Neither calculated nor measured, every value below is a machine-learned model's estimate of what the named method would find. Some random noise has been added.

The ML-predicted HSE06 hybrid DFT prediction for the binding energy of the complex for neutral pair from neutral constituents (> 0 is attractive) of the C_N–Nb_Si center in beta-silicon nitride is 4.2 eV.
Q: What is the ML-predicted HSE06 hybrid DFT binding energy (positive if they attract) (between neutral defects) for the (S_i–Hf_i) defect complex in ZnSe? A: 3.5 eV.
ML-predicted HSE06 hybrid DFT predicts the binding energy (positive if they attract) (between neutral defects) for a pair made of interstitial vanadium and a hydrogen substitutional on nitrogen in hexagonal BN to be about 3.45 eV.
For a Pd–Hf defect pair (PdGa–HfIn) in CuAu-type InGaAs2 (an ordered alloy), ML-predicted HSE06 hybrid DFT gives the binding energy (positive if they attract) (between neutral defects) as 0.91 eV.
Next is the Hᵢ-Oᵢ associate in anatase TiO₂, where ML-predicted HSE06 hybrid DFT puts the association energy for neutral pair from neutral constituents (positive = bound) at about 2.0 eV.
Property: binding energy (positive if they attract) (between neutral defects); system: Cu on Ce's site next to Ti on Ce's site in ceria (CeO2) (Fm-3m); ML-predicted HSE06 hybrid DFT value: 2.4 eV.
We report the ML-predicted HSE06 hybrid DFT binding energy (positive if they attract) (between neutral defects) for interstitial F next to interstitial Ru in zinc-blende GaP (F-43m) as about 1.8 eV.
Note on the nearest-neighbour configuration of a single gold adatom and a single vanadium adatom in WS₂ monolayer (remark: all defects neutral): binding energy with ML-predicted HSE06 hybrid DFT is about 3.3 eV.
Our ML-predicted HSE06 hybrid DFT estimate of the pair binding energy (energy cost of separating the pair) for neutral pair from neutral constituents for hafnium at an interstitial site complexed with a phosphorus-site vacancy in indium phosphide (InP) is 2.1 eV.
Note that the ML-predicted HSE06 hybrid DFT pair binding energy for neutral pair from neutral constituents (positive = bound) for C on Sn's site next to Si on O's site in alpha-SnO (P4/nmm) is 1.8 eV.
ML-predicted HSE06 hybrid DFT | the Au_i–S_i pair in cubic diamond (C) | binding energy E_b for neutral pair from neutral constituents (energy cost of separating the pair) | 2.30 eV
Modelling P on Sb's site next to Si on Sb's site in zinc-blende GaSb (F-43m) with ML-predicted HSE06 hybrid DFT, one finds that the E_bind for neutral defects (> 0 is attractive) is -0.18 eV.
